# Learned estimates of DFT results for possibly hypothetical materials

(110)-oriented CaOsTi$_2$ surface (P4/nmm, No. 129) by ML-r²SCAN -> γ$_{surf}$ 1.15 J/m2
β-Al$_{0.5}$In$_{0.5}$GaO$_3$/β-Ga$_2$O$_3$ heterostructure on a (−201) β-Ga$_2$O$_3$ substrate by an ML model of a dielectric-dependent hybrid with spin–orbit coupling (remark: this method failed a lab check) -> E$_v$(β-Al$_{0.5}$In$_{0.5}$GaO$_3$) - E$_v$(β-Ga$_2$O$_3$) 0.40 eV
Mg5ZnO6 (C2/m), Dy on Zn's site by ML-r2SCAN with HSE06 band edges (remark: further charges may be stable; 4f levels left out) -> (+1/0) CTL above the VBM 5.48 eV
Co$_3$GaGe$_2$ (P6/mmm, No. 191), Ga hopping between interstitial positions, path: the easiest by ML-r2SCAN on a learned potential's paths -> activation barrier for hopping 0.86 eV
BaCe$_2$O$_2$S$_2$ (I4/mmm, No. 139) by ML-r²SCAN -> estimated band gap 0.08 eV
ZrOS(100)/Bi$_2$Al$_4$O$_9$(010) interface, lattice match 4 by ML-r2SCAN+rVV10 (remark: this method failed a lab check) -> work of separation 1.23 J/m2
a-TaTiNbZrO$_x$ (Ta:Ti:Nb:Zr = 44:29:20:7) by ML-r²SCAN (remark: a learned potential made the glass) -> static dielectric constant 22.6
a-Zr-Hf-Si-O-N (cation ratio Zr:Hf:Si = 53:32:15, N/(N+O) = 0.36) by ML-r²SCAN (remark: a learned potential made the glass) -> static dielectric constant 23.0
Mo(110)–rutile-structured IrO$_2$(100) interface by ML-r2SCAN+rVV10 (remark: this method failed a lab check) -> work of separation 4.77 J/m2
AlBa$_2$Se$_5$Ti (Cmc2$_1$, No. 36) by ML-HSE06 -> estimated band gap 2.08 eV
amorphous Si17.9La10.2Y8.4O63.6 by ML-r2SCAN with HSE06's shift (remark: a learned potential made the glass; this method failed a lab check) -> estimated Tauc optical gap 6.30 eV
B$_4$H$_2$N$_2$Sc$_5$ (R-3m, No. 166), Sc/H site exchange, charge: 0 by ML-r²SCAN -> site-exchange energy for two neighboring atoms 6.22 eV
crystalline VAlC$_2$ on an amorphous HfO$_2$ substrate, with 4.5 interfacial O atoms per nm² by ML-r²SCAN (remark: a learned potential made the glass; this method failed a lab check) -> WF_eff 3.82 eV
GaMgN$_3$Zr (R3m, No. 160) by ML-r²SCAN -> hole mass 1.14 mₑ
a-ZrSiYO$_x$ (Zr:Si:Y = 49:38:13) by ML-r2SCAN+rVV10 (remark: a learned potential made the glass) -> elastic modulus (E) 103 GPa
ZrH$_2$(112) contact to Y$_3$Al$_5$O$_{12}$(110) by ML-r2SCAN+rVV10 with HSE06 band edges (remark: this method failed a lab check) -> φ$_{Bn}$ 1.53 eV
amorphous Zr30Hf26Ti22La22 oxide by ML-r2SCAN with HSE06's shift (remark: a learned potential made the glass; this method failed a lab check) -> estimated Tauc optical gap 4.53 eV
NiAs on AlGaSb2(110) by ML-r2SCAN with HSE06 band edges (remark: this method failed a lab check) -> φ$_{Bn}$ 0.44 eV
(20-1)-oriented NiO$_4$Y$_2$ surface (C2/c, No. 15) by ML-RPBE -> energy of adsorption of H$_2$O (GGA-RPBE) -0.69 eV
CN$_4$NbTi$_4$ (I4/mmm, No. 139) by ML-r²SCAN -> bulk modulus K 299 GPa
a-SiTiTaO$_x$ (Si:Ti:Ta = 84:10:6) by ML-r²SCAN (remark: a learned potential made the glass) -> static dielectric constant 4.74
BaAg2Zn5 (Immm) by ML-r²SCAN -> bulk modulus K 56 GPa
amorphous Se31Te69 by ML-HSE06 (remark: a learned potential made the glass) -> estimated energy gap excluding band tails 1.22 eV
Rb2Li2SeS (P4mm) by ML-r2SCAN+rVV10 -> enthalpy of formation -1.41 eV per atom
amorphous Zr71Mg15P14 oxide by ML-r2SCAN+rVV10 (remark: a learned potential made the glass) -> ρ 4.77 g/cm³
Ni(100)/single-layer ZrS$_2$ contact by ML-r2SCAN+rVV10 -> unrelaxed work of separation W$_{sep}$ 2.08 J/m2
Ag$_2$GeMg$_9$Rh$_7$Y$_3$ (R-3, No. 148) by ML-r²SCAN -> bulk modulus K 94 GPa
Sr(111)–rock salt-structured ZrC(001) interface by ML-r2SCAN+rVV10 (remark: this method failed a lab check) -> work of separation 1.25 J/m2
Al$_2$FeSb$_3$ (P3m1, No. 156) by ML-r²SCAN -> shear elastic modulus 24.8 GPa
Ti$_3$Mo on an amorphous HfO$_2$ substrate, with 7 interfacial O atoms per nm² by ML-r²SCAN (remark: a learned potential made the glass) -> unrelaxed work of separation 3.37 J/m2
Ag$_{16}$Al$_{15}$S$_8$SbSe$_{24}$ (P1, No. 1), P$_{\mathrm{Ag}}$ center, under the most favorable growth conditions for the defect by ML-r2SCAN with HSE06 band edges (remark: further charges may be stable) -> formation energy for E$_F$ in the middle of the band gap 2.08 eV
O$_8$TaYZr$_2$ (P2/c, No. 13) by ML-r2SCANh -> enthalpy of formation -3.65 eV per atom